Approximate values from a learned model for real and hypothetical materials (not first-principles results)

Q: What does ML-r²SCAN+U on a learned potential's paths give for Sc(i) diffusion in Ni2Mn3Sc2O11 (space group P1) (ion charge: 3, path: the easiest)?
A: The barrier height for migration is 1.8 eV.

Task: estimate the ML-r²SCAN+D4 result for IrC12 (space group P6/mmm).
Answer: B0 182 GPa

Q: What does ML-HSE06 give for Nb2MgO4 (space group Pbcm)?
A: The high-frequency dielectric constant is 7.6.

Q: What does ML-r2SCAN give for the (100) surface plane of AgMgAs (space group F-43m)?
A: The vacuum work function is 4.1 eV.

Q: What does ML-r²SCAN+rVV10 give for amorphous Al2O3-doped HfO2 (4.2 mol% Al2O3) (remark: a learned potential made the glass)?
A: The energy of formation ΔEf is -3.7 eV atom⁻¹.

Q: What does ML-r²SCAN+rVV10 give for a-Se80Si20 (remark: a learned potential made the glass)?
A: The energy of formation ΔEf is -0.2 eV atom⁻¹.

Q: What does ML-r²SCAN+rVV10 with HSE06 band edges give for a film of osmium (0001) on bismuth oxide (010)?
A: The barrier height ΦBn is 1.3 eV.

Task: estimate the ML-r²SCAN+rVV10 result for monolayer WS2 on Ru(0001).
Answer: unrelaxed interfacial cleavage energy 1.5 J/m^2

Task: estimate the ML-r²SCAN+rVV10 result for titanium disilicide (010) [Cmcm] grown on tetragonal CsAgO (110) (remark: this method failed a lab check).
Answer: work of interfacial separation 1.5 J/m^2

Q: What does ML-r²SCAN+rVV10 give for OsRuNaKO6 (space group P63mc)?
A: The predicted band gap Eg is 0.0 eV.

Task: estimate the ML-r2SCAN result for the (100) surface plane of Pd8As (space group I4/mmm).
Answer: surface energy σ 1.5 J/m^2

Task: estimate the ML-r²SCAN+rVV10 with HSE06 band edges result for a fcc platinum (111)/tetragonal copper zinc germanium sulfide (110) Schottky contact (remark: this method failed a lab check).
Answer: barrier height ΦBn 0.8 eV

Task: estimate the ML-r²SCAN+rVV10 result for amorphous Al79Ti21 oxide (remark: a learned potential made the glass).
Answer: energy of formation ΔEf -3.3 eV atom⁻¹

Q: What does ML-G0W0 with spin-orbit coupling give for Sn2Sc2O7 (space group Imma)?
A: The predicted band gap Eg is 4.9 eV.

Task: estimate the ML-r2SCAN result for CaBi2ZrS6 (space group R-3) (at 300 K).
Answer: monoisotopic lattice thermal conductivity 1.6 W m-1 K-1

Task: estimate the ML-r2SCAN result for NiErSi2 (space group Cmcm).
Answer: electron-phonon resistivity at 300 K 18 μΩ cm